Al in P6_3/mmc, single silicon impurity atom by ML-r²SCAN -> heat of solution from its element 0.67 eV
Zr in P6_3/mmc, single gallium impurity atom by ML-r²SCAN -> heat of solution from its element -0.88 eV
Sb in R-3m, single ruthenium impurity atom by ML-r²SCAN+rVV10 -> heat of solution from its element 1.32 eV
In in I4/mmm, single hafnium impurity atom by ML-r²SCAN -> heat of solution from its element 0.12 eV